Values estimated by a neural network for materials that may not exist (not simulated directly)

* GaTi on an a-Al2O3 substrate, with 4.5 O/nm² at the interface: ML-r²SCAN (remark: a learned potential made the glass) rigid work of separation 2.5 J m-2
* crystalline PtW on an a-HfSiO4 substrate: ML-r²SCAN (remark: a learned potential made the glass) rigid work of separation 1.7 J m-2
* Ta3Tc on an a-HfO2 substrate: ML-r²SCAN (remark: a learned potential made the glass) rigid work of separation 3.3 J m-2
* Nb3Sb on amorphous SiO2: ML-r²SCAN (remark: a learned potential made the glass) rigid work of separation 0.5 J m-2
* ScY on an a-HfO2 substrate, with 7 O/nm² at the interface: ML-r²SCAN (remark: a learned potential made the glass) rigid work of separation 3.7 J m-2
* Au3Lu on an a-ZrO2 substrate: ML-r²SCAN (remark: a learned potential made the glass) rigid work of separation 2.1 J m-2
* W3Bi on an a-Al2O3 substrate, with 7 O/nm² at the interface: ML-r²SCAN (remark: a learned potential made the glass) rigid work of separation 1.5 J m-2
* Hf3Ni on an a-HfSiO4 substrate, with 2 O/nm² at the interface: ML-r²SCAN (remark: a learned potential made the glass) rigid work of separation 2.8 J m-2
* NiW on an a-ZrO2 substrate: ML-r²SCAN (remark: a learned potential made the glass) rigid work of separation 2.6 J m-2
* TiNi on amorphous HfO2: ML-r²SCAN (remark: a learned potential made the glass) rigid work of separation 3.4 J m-2
* HfTi on an a-SiO2 substrate: ML-r²SCAN (remark: a learned potential made the glass) rigid work of separation 3.5 J m-2
* Lu3Al on amorphous SiO2: ML-r²SCAN (remark: a learned potential made the glass) rigid work of separation 3.3 J m-2
* crystalline Ni3Ir on an a-Al2O3 substrate: ML-r²SCAN (remark: a learned potential made the glass) rigid work of separation 1.4 J m-2
* crystalline Hf on an a-SiO2 substrate: ML-r²SCAN (remark: a learned potential made the glass) rigid work of separation 3.3 J m-2
* Ir3Pd on an a-ZrO2 substrate: ML-r²SCAN (remark: a learned potential made the glass) rigid work of separation 1.6 J m-2
* Pb3Nb on amorphous Al2O3 with 4.5 O/nm² between them: ML-r²SCAN (remark: a learned potential made the glass) rigid work of separation 1.8 J m-2
* Ti3Pb on amorphous SiO2: ML-r²SCAN (remark: a learned potential made the glass) rigid work of separation 0.7 J m-2
* crystalline Al3TiC4 on amorphous HfO2 with 2 O/nm² between them: ML-r²SCAN (remark: a learned potential made the glass) rigid work of separation 3.6 J m-2
* AgTi on amorphous Al2O3: ML-r²SCAN (remark: a learned potential made the glass) rigid work of separation 1.4 J m-2
* crystalline NiW on an a-ZrO2 substrate: ML-r²SCAN (remark: a learned potential made the glass) rigid work of separation 3.1 J m-2
* W3Nb on an a-ZrO2 substrate: ML-r²SCAN (remark: a learned potential made the glass) rigid work of separation 3.3 J m-2
* Re3Ru on an a-HfO2 substrate, with 4.5 O/nm² at the interface: ML-r²SCAN (remark: a learned potential made the glass) rigid work of separation 2.6 J m-2
* crystalline NbWC2 on an a-HfSiO4 substrate, with 2 O/nm² at the interface: ML-r²SCAN (remark: a learned potential made the glass) rigid work of separation 1.8 J m-2
* TaSi3 on amorphous Al2O3: ML-r²SCAN (remark: a learned potential made the glass) rigid work of separation 1.3 J m-2
* Ti3Re on an a-SiO2 substrate: ML-r²SCAN (remark: a learned potential made the glass) rigid work of separation 3.1 J m-2
* Cd3Ti on an a-ZrO2 substrate: ML-r²SCAN (remark: a learned potential made the glass) rigid work of separation 1.6 J m-2
* La3Zr on amorphous HfO2 with 7 O/nm² between them: ML-r²SCAN (remark: a learned potential made the glass) rigid work of separation 3.4 J m-2
* Ta3Ga on an a-ZrO2 substrate: ML-r²SCAN (remark: a learned potential made the glass) rigid work of separation 2.4 J m-2
* largely disordered Ni3Zr on an a-HfSiO4 substrate: ML-r²SCAN (remark: a learned potential made the glass) rigid work of separation 2.5 J m-2
* crystalline HfWC2 on an a-SiO2 substrate: ML-r²SCAN (remark: a learned potential made the glass) rigid work of separation 1.1 J m-2
* largely disordered Re3Ca on an a-HfSiO4 substrate, with 2 O/nm² at the interface: ML-r²SCAN (remark: a learned potential made the glass) rigid work of separation 2.8 J m-2
* AgSr on an a-Al2O3 substrate: ML-r²SCAN (remark: a learned potential made the glass) rigid work of separation 2.0 J m-2